Estimated by a model fitted to DFT

surrogate HSE06 run on baddeleyite (ZrO2), Ba_Zr-As_Zr pair finished: binding energy Eb (Fermi level at the host's own trapped hole's level, energy cost of separating the pair) = 0.8 eV
surrogate HSE06 run on 3C-SiC (F-43m), S_C-As_Si pair (remark: shallow levels aren't counted) finished: charge-state transition level (1+/3+) referenced to the VBM = 1.5 eV
surrogate HSE06 run on cubic In2O3, Mo_In-C_In pair finished: binding energy Eb (C_In^• + Mo_In^••• ⇌ (C_In–Mo_In)^••••, energy cost of separating the pair) = 0.21 eV
ML-HSE06 run on HfO2 (Pca21), Mn on Hf's site next to interstitial K finished: binding energy Eb (neutral defects, energy cost of separating the pair) = 4.26 eV
ML-HSE06 run on Si, Pd_Si-C_Si pair (remark: shallow levels aren't counted) finished: charge-state transition level (1-/0) under the CBM = 0.19 eV
surrogate HSE06 run on α-Al2O3 (R-3c), Co_i-Hf_Al pair finished: binding energy Eb (Hf_Al^• + Co_i^•• ⇌ (Hf_Al–Co_i)^•••, energy cost of separating the pair) = -0.83 eV
ML-predicted HSE06 run on Ga1 N1, N_Ga-Ca_Ga pair finished: binding energy Eb (Fermi level at the conduction band minimum, energy cost of separating the pair) = 0.47 eV